In place of calculations or measurements, all entries below give a machine-learned model's estimate of what the named method would yield. Some random noise has been added.

Entry for the (Sᵢ + F_O) complex in hexagonal lanthanum sesquioxide: ML-HSE06 hybrid DFT complex binding energy (neutral defects, isolated defects minus complex) = about 3.2 eV.
Our ML-HSE06 hybrid DFT estimate of the E_bind (energy released on pairing) for neutral pair from neutral constituents for Bi on N's site next to Te on N's site in beta-Si3N4 (P63/m) is 0.7 eV.
For As on Y's site next to P on O's site in cubic Y2O3 (Ia-3), the ML-HSE06 hybrid DFT binding energy E_b (isolated defects minus complex) for neutral pair from neutral constituents is 4.49 eV.
Here the complex binding energy (neutral defects, positive means attraction) for an interstitial aluminum atom paired with an interstitial molybdenum atom in cadmium telluride CdTe is given by ML-HSE06 hybrid DFT as 2.1 eV.
Evaluating the binding energy (positive if they attract) (between neutral defects) for Al on W's site next to Bi on W's site in 2H-WS2 (P63/mmc) with ML-HSE06 hybrid DFT gives about 1.0 eV.
The ML-HSE06 hybrid DFT data give the E_bind (positive if bound) for neutral pair from neutral constituents for a Fe_Sn-Sr_Sn pair in α-tin(II) oxide as 0.61 eV.
The ML-HSE06 hybrid DFT prediction for the binding energy (positive if they attract) (between neutral defects) of a nearest-neighbor As_N–Ta_B pair in h-BN (P63/mmc) is 1.71 eV.
Within ML-HSE06 hybrid DFT, the binding energy (neutral defects, positive = bound) for a defect pair of a B interstitial and a Hf interstitial (B_i–Hf_i) in cubic carbon (#227) comes to 4.34 eV.
The ML-HSE06 hybrid DFT Eb for neutral pair from neutral constituents (> 0 is attractive) for a tungsten–arsenic defect pair (WAl–AsAl) in θ-Al2O3 (#12) is 1.3 eV.
Evaluating the binding energy (positive if they attract) (between neutral defects) for a vacancy of Al next to Mn on Al's site in wurtzite AlN (P63mc) with ML-HSE06 hybrid DFT gives 1.7 eV.
In ML-HSE06 hybrid DFT, the neutral complex binding energy associated with the nearest-neighbour pair of an added Mn atom on top of the layer and a single Ca atom replacing Mo in ML MoSe2 is 1.9 eV.
The ML-HSE06 hybrid DFT value of the association energy for neutral defects (positive if bound) for F on S's site next to H on S's site in 2H-WS2 (P63/mmc) is 1.1 eV.
[ML-HSE06 hybrid DFT] The neutral-state binding energy for a single C atom replacing Mo as a nearest neighbour of a vacancy on the Mo sublattice in ML MoTe2 is 1.0 eV.
